Estimates for ideal, clean interfaces

estimated r²SCAN+rVV10 gives cubic ZrIr3(111) deposited on rhombohedral zinc hexafluorostannate (01-12) (remark: this method failed a lab check: work of separation) a work of separation of 0.92 J/m². estimated r²SCAN+rVV10 predicts that trigonal IrGe4(0001) deposited on hexagonal titanium(0001) has a work of separation of 4.02 J/m². estimated r²SCAN+rVV10 predicts that Au(001) on NbN(001) (rock salt structure) (remark: this method has passed no lab check, and failed one on pairs that react) has a work of separation of 1.95 J/m². estimated r²SCAN+rVV10 predicts that cubic LuMg(100) deposited on cubic vanadium nitride (100) has a work of separation of 2.58 J/m². estimated r²SCAN+rVV10 predicts that La(001) on BN(0001) (layered boron nitride structure) (remark: this method failed its lab check) has a work of separation of 0.31 J/m². estimated r²SCAN+rVV10 gives orthorhombic titanium monosilicide (110) deposited on orthorhombic barium bromide (100) (remark: this method failed a lab check: work of separation) a work of separation of 0.68 J/m². estimated r²SCAN+rVV10 predicts that cubic TmAu(110) deposited on cubic praseodymium dihydride (111) has a work of separation of 1.53 J/m². estimated r²SCAN+rVV10 predicts that monoclinic zirconium tritelluride (001) deposited on tetragonal Cu2ZnGeTe4(001) (remark: this method failed a lab check: work of separation) has a work of separation of 0.33 J/m². estimated r²SCAN+rVV10 predicts that R-3m B6O(01-12) on Pm-3m SrMnO3(100) has a work of separation of 3.59 J/m². estimated r²SCAN+rVV10 gives gallium(010) in contact with baddeleyite-structured hafnium oxide (111) (remark: this method failed a lab check: a work of adhesion's change between two substrates) a work of separation of 0.67 J/m². estimated r²SCAN+rVV10 gives cubic zirconium dodecaboride (100) deposited on tetragonal Y2BiO2(101) a work of separation of 1.81 J/m². estimated r²SCAN+rVV10 predicts that trigonal hafnium ditelluride (0001) deposited on cubic LaMg2(111) has a work of separation of 1.19 J/m². estimated r²SCAN+rVV10 predicts that triclinic HZO(001) [baddeleyite (001)] deposited on rhombohedral RbLuO2(10-14) has a work of separation of 0.98 J/m². estimated r²SCAN+rVV10 gives cubic potassium magnesium fluoride (110) deposited on tetragonal zinc germanium arsenide (110) a work of separation of 0.63 J/m². estimated r²SCAN+rVV10 predicts that cubic sodium(100) deposited on cubic neodymium hexaboride (111) has a work of separation of 0.82 J/m². estimated r²SCAN+rVV10 gives cubic lithium telluride (110) deposited on orthorhombic bismuth sulfide (100) a work of separation of 0.32 J/m².